However they are worded, all statements below give machine-learned estimates of the named method's results, not calculations or measurements. Some random noise has been added.

The table lists the ML-predicted r2SCAN relaxed separation energy per unit area for a layer of CuZn(110) on a substrate of Ni2Si(210) (Co2Si structure) with B at 0.35 monolayer coverage sandwiched between them (remark: not checked against measurements) as 2.3 J/m2.
Next is a single Ge atom replacing Mo directly beside a single Mo vacancy in monolayer MoSe2, where ML-predicted HSE06 puts the binding energy (neutral pair relative to its separate neutral parts, positive if bound) at 1.04 eV.
The ML-predicted r2SCAN+rVV10 functional places the interfacial work of separation (both surfaces relaxed, impurity retained by the one that binds it more strongly) for lithium niobate-type LiNbO3(11-20) covered first with S at a coverage of 0.42 ML and then with Sn(100) (remark: this method failed a lab check: a work of adhesion's change between two substrates) at about 0.5 J/m².
When interstitial O located at the Si(110)/Nb3Pt (relaxed from COD 1538015) boundary (remark: an idealized interface) is treated with ML-predicted r2SCAN, the dopant segregation energy is -0.40 eV.
This section concerns an interface holding 4.6 atoms of Mg per square nanometre between Al(001) and rhenium diboride-type ReB2(10-10) (remark: this method has passed no lab check, and failed one on pairs that react), whose interfacial work of separation (both surfaces relaxed, impurity retained by the one that binds it more strongly) in ML-predicted r2SCAN+rVV10 is 2.5 J/m².
Checked the ML-predicted HSE06 binding energy (drop in energy from two distant neutral defects to one neutral pair) for the Co_i defect in the first coordination shell of the Cl_Ge substitutional defect in Ge (Fd-3m) and got 1.71 eV.
The ML-predicted r2SCAN value of the interfacial dopant segregation energy for an interstitial H atom at the Si(110) face beneath a layer of Mg (hcp) (remark: an idealized interface) is about -1.1 eV.
ML-predicted r2SCAN | a single C atom replacing Ge located at the Ge(111)/Ni2Si boundary (remark: an idealized interface) | best-site segregation energy | -0.21 eV
ML-predicted r2SCAN+rVV10 | the Ce(111)/TiSi2(111) (C54 structure) interface after the addition of an amount of S equivalent to 3/4 ML (remark: this method has passed no lab check, and failed one on pairs that react) | relaxed separation work (lower of the values for leaving the impurity on the film or on the substrate) | about 1.8 J/m²
Modelling Co at an interstitial site added to the C2V cluster in germanium (remark: all defects neutral) with ML-predicted HSE06, one finds that the binding energy of the added interstitial is 3.7 eV.
When O-ended delafossite-type PtCoO2(0001) coated with Pt(111), with 4.2 B atoms per square nanometre at the boundary (remark: not checked against measurements) is treated with ML-predicted r2SCAN, the relaxed separation work (lower of the values for leaving the impurity on the film or on the substrate) is 2.2 J/m².
The value we adopt for the ML-predicted HSE06 pairing energy (isolated neutral defects minus neutral pair, positive if bound) of the 1NN complex of Sn substituting for Si with Be occupying one Ge site in SiGe, ordered as zinc blende (the real alloy is random) is 0.68 eV.
Q: What is the ML-predicted r2SCAN interface segregation energy (referenced to the dopant inside the semiconductor, negative if the best interface site attracts it) for one Sb atom in place of a host Si atom sitting between the CaGe (CrB type) film and the Si(110) surface (remark: an idealized interface)? A: -1.9 eV.
ML-predicted r2SCAN puts the interfacial segregation energy (energy at the preferred interface site, taking the semiconductor interior as zero) for the Li_i defect where RhSn2 meets Si(001) (remark: an idealized interface) at -0.76 eV.
Next is one N atom in an interstitial position at the Si(001) face beneath a layer of V3Ge (remark: an idealized interface), where ML-predicted r2SCAN puts the segregation energy (energy change on moving the dopant from inside the semiconductor to its most stable interface site) at -1.92 eV.
This section concerns substitutional N at the boundary between Si(111) and a film of Nb6C5 (remark: an idealized interface), whose minimum segregation energy (interface minus semiconductor interior, at the most favourable site) in ML-predicted r2SCAN is -3.9 eV.
The ML-predicted HSE06 number for the association energy (energy released on pairing, with all species neutral) of the Mg_Ge substitutional defect immediately neighbouring the Co_Ge substitutional defect in SiGe (F-43m) is about 0.72 eV.
Turning to a defect pair in germanium with a substitutional Mg atom next to an extra Cl atom between lattice sites, the ML-predicted HSE06 neutral binding energy (referenced to the two isolated neutral defects, positive if pairing is favoured) amounts to 2.0 eV.
